# A fitted model's guesses for possibly hypothetical materials (not first-principles results)

CZn(NH2)3 [P21/c] was studied in ML-r2SCAN+rVV10, where its estimated V(dE_g/dV) equals -2.1 eV.